Rough figures, taken from calculations and perturbed at random

approximate HSE06 hybrid DFT predicts that a complex of niobium incorporated on the zirconium sublattice and interstitial oxygen in monoclinic zirconium oxide (remark: Nb_Zr–O_i(+1) is lower with its parts further apart) has an E_b (> 0 is attractive) for (Nb_Zr-O_i)^{+} formed from Nb_Zr^{+} + O_i^{0} of 0.21 eV. approximate HSE06 hybrid DFT gives N on O's site next to W on In's site in bixbyite In2O3 (space group Ia-3) (remark: the host may rearrange around N_O–W_In(+5); N_O–W_In(+5) may not be converged) a (4+/5+) charge transition level below the CBM of 2.22 eV. approximate HSE06 hybrid DFT gives a complex of carbon incorporated on the boron sublattice and oxygen incorporated on the nitrogen sublattice in h-boron nitride (space group No. 194) an E_b (> 0 is attractive) for (C_B-O_N)^{0} formed from C_B^{0} + O_N^{0} of 1.08 eV. approximate r2SCAN meta-GGA gives diffusion of interstitial germanium in anatase titania (q = +4) a migration barrier for 3D percolation of 1.39 eV. approximate HSE06 hybrid DFT predicts that a complex of fluorine incorporated on the oxygen sublattice and a germanium vacancy in rutile germanium oxide (remark: F_O–v_Ge(+2) can rearrange into a lower defect; the host may rearrange around F_O–v_Ge(+2); a lower state of F_O–v_Ge(+2) may be missing; F_O–v_Ge can rearrange into a lower defect; v_Ge(0) can rearrange into a lower defect; the host may rearrange around v_Ge(0); v_Ge can rearrange into a lower defect) has an E_b (> 0 is attractive) for (F_O-V_Ge)^{2+} formed from F_O^{+} + V_Ge^{0} + h⁺ of 1.82 eV. approximate HSE06 hybrid DFT predicts that a complex of silver incorporated on the cadmium sublattice and sodium incorporated on the cadmium sublattice in cubic cadmium telluride has a (2-/0) charge transition level below the CBM of 1.24 eV. approximate HSE06 hybrid DFT predicts that a complex of niobium incorporated on the titanium sublattice and a strontium vacancy in antiferrodistortive strontium titanium oxide (remark: sensitive to the host's soft mode; the perfect host can distort, which the reference lacks; the host may rearrange around Nb_Ti–v_Sr(+2); a lower state of Nb_Ti–v_Sr(+2) may be missing) has a (-/2+) charge transition level above the VBM of 0.8 eV. approximate r2SCAN meta-GGA gives diffusion of interstitial antimony in diamond-cubic carbon (q = 0, unpaired electrons: 1) a migration barrier for 3D percolation of 5.81 eV. approximate r2SCAN meta-GGA gives Fe migration by the interstitial mechanism in AlAs (space group F-43m) (zinc-blende, charge 0, unpaired electrons: 2) a migration barrier for 3D percolation of 0.37 eV. approximate r2SCAN meta-GGA gives diffusion of the Re_W-V_W complex in bcc tungsten (remark: The final single points moved r2SCAN's barrier by +0.27 eV, so it depends on the k-points, or on which electronic state a run finds) a migration barrier for 3D percolation of 1.56 eV. approximate HSE06 hybrid DFT predicts that a complex of scandium incorporated on the hafnium sublattice and yttrium incorporated on the hafnium sublattice in o-hafnium dioxide (space group No. 29) has an E_b (> 0 is attractive) for (Sc_Hf-Y_Hf)^{2-} formed from Sc_Hf^{-} + Y_Hf^{-} of -0.31 eV. approximate HSE06 hybrid DFT gives a complex of gallium incorporated on the tin sublattice and an oxygen vacancy in rutile stannic oxide (space group No. 136) a (+/2+) charge transition level above the VBM of 0.12 eV. approximate HSE06 hybrid DFT predicts that a complex of a silicon vacancy and hydrogen in an interstitial position in ZrSiO4 (zirconium orthosilicate) (space group No. 141) (remark: v_Si can rearrange into a lower defect) has an E_b (> 0 is attractive) for (V_Si-H_i)^{3-} formed from V_Si^{4-} + H_i^{+} of 3.41 eV. approximate HSE06 hybrid DFT predicts that a complex of lanthanum incorporated on the aluminum sublattice and titanium incorporated on the aluminum sublattice in α-aluminium oxide has an E_b (> 0 is attractive) for (La_Al-Ti_Al)^{-} formed from La_Al^{0} + Ti_Al^{-} of 0.19 eV. approximate HSE06 hybrid DFT gives diffusion of interstitial tin in β-silicon nitride (q = +2) a barrier to migration in the [0 0 1] direction of 0.06 eV. approximate HSE06 hybrid DFT predicts that P on Si's site next to S on O's site in α-quartz SiO2 (space group P3221) has a (-/+) charge transition level above the VBM of 5.69 eV. approximate HSE06 hybrid DFT predicts that a complex of a gallium antisite on the zinc site and silicon incorporated on the gallium sublattice in InGaZnO4 (IGZO) (space group No. 10) (ordered alloy phase) has an E_b (> 0 is attractive) for (Ga_Zn-Si_Ga)^{2+} formed from Ga_Zn^{+} + Si_Ga^{+} of -0.74 eV. approximate HSE06 hybrid DFT predicts that a complex of oxygen incorporated on the phosphorus sublattice and an indium vacancy in zinc blende indium(III) phosphide (remark: O_P–v_In can rearrange into a lower defect; v_In can rearrange into a lower defect) has an E_b (> 0 is attractive) for (O_P-V_In)^{0} formed from O_P^{+} + V_In^{-} of 1.48 eV. approximate HSE06 hybrid DFT predicts that diffusion of interstitial palladium in garnet Y3Al5O12 (q = 0) has a migration barrier for 3D percolation of 0.41 eV. approximate HSE06 hybrid DFT gives a complex of oxygen incorporated on the nitrogen sublattice and hydrogen in an interstitial position in alpha-gallium(III) nitride a (0/2+) charge transition level above the VBM of 1.74 eV. approximate HSE06 hybrid DFT predicts that a complex of nitrogen in an interstitial position and nitrogen in an interstitial position in 4H-silicon carbide (remark: N_i can rearrange into a lower defect) has an E_b (> 0 is attractive) for neutral pair from neutral constituents of 2.15 eV. approximate HSE06 hybrid DFT predicts that a complex of a gold substitutional and a phosphorus substitutional in diamond cubic silicon has an E_b (> 0 is attractive) for neutral pair from neutral constituents of 1.82 eV. approximate HSE06 hybrid DFT gives a complex of scandium incorporated on the hafnium sublattice and yttrium incorporated on the zirconium sublattice in HfZrO4 (HZO) (space group No. 7) (ordered alloy phase) (remark: the host may rearrange around Sc_Hf–Y_Zr(+1); the host may rearrange around Sc_Hf(+1)) an E_b (> 0 is attractive) for (Sc_Hf-Y_Zr)^{+} formed from Sc_Hf^{+} + Y_Zr^{0} of 0.93 eV. approximate HSE06 hybrid DFT gives Cl migration by the interstitial mechanism in BAs (space group F-43m) (zinc-blende, charge -1) a migration barrier for 3D percolation of 1.31 eV.